Wherever a method is named below, the value is a machine-learned estimate of what it would give, not a calculation or measurement. Some random noise has been added.

In the case of the dopant-decorated vacancy BSe2V in germanium, the total binding energy (energy released on assembling the neutral cluster from isolated neutral defects) from estimated HSE06 is 4.42 eV.
Using estimated HSE06, we find that the interstitial trapping energy for the Pt interstitial trapped by the vacancy-dopant cluster Be2V in diamond-cubic Ge (Fd-3m) (remark: all defects neutral) is 4.3 eV.
The short answer is that the estimated HSE06 binding energy (positive if they attract) (between neutral defects) for a Na–Ba defect pair (Na_Ge–Ba_Si) in zinc-blende SiGe (F-43m, an ordered alloy) is about 3.0 eV.
[estimated HSE06] The pair binding energy for neutral pair from neutral constituents (positive if bound) for Li on Ge's site next to interstitial B in zinc-blende SiGe (F-43m, an ordered alloy) is about 5.2 eV.
In this work, the binding energy of the complex (positive if bound) for neutral defects for the (Nb_Ge–Nb_Ge) defect complex in zinc-blende GeSi (an ordered alloy) at the estimated HSE06 level is 0.97 eV.
Next is α-germanium containing Cu at an interstitial site attached to the vacancy-centred ZnV cluster, where estimated HSE06 puts the sequential binding energy (energy with which the preformed neutral cluster holds one further neutral interstitial) at 2.95 eV.
According to estimated HSE06, the interstitial binding energy (relative to the existing neutral cluster and a distant neutral interstitial, positive if bound) for a monovacancy with four P substituted in its first shell in Si with a single O interstitial attached equals 0.3 eV.
Our estimated HSE06 estimate of the complex binding energy for neutral defects (> 0 is attractive) for a Ta_i-Ag_Ge pair in zinc blende SiGe (an ordered alloy) is 1.56 eV.
Going by estimated HSE06, the capture energy (drop in energy on adding one neutral interstitial to the neutral cluster) for an interstitial Ni atom attached to a vacancy whose nearest neighbours include one Be in α-Ge should be about 2.4 eV.
Based on estimated HSE06, the E$_{b}$ for neutral defects (positive = bound) for N on the Si site neighboring Cu in an interstitial position in zinc-blende Si$_{0.5}$Ge$_{0.5}$ (No. 216, an ordered alloy) is estimated at 1.0 eV.
If estimated HSE06 is used for a Ni–Mo defect pair (Ni$_{\mathrm{Ge}}$–Mo$_{\mathrm{i}}$) in diamond-cubic germanium, the resulting E$_{b}$ (neutral pair from neutral constituents, energy released on pairing) is 2.02 eV.
The table lists the estimated HSE06 attachment energy (one extra neutral interstitial joining a neutral cluster, positive if bound) for S at an interstitial site bound to the dopant-decorated vacancy PV in Si-I as 4.6 eV.
